At the ML-r²SCAN+rVV10 level, amorphous 97.4PbO·2.6Al2O3 (remark: a learned potential made the glass) shows a mass density ρm of 7.90 g/cm^3.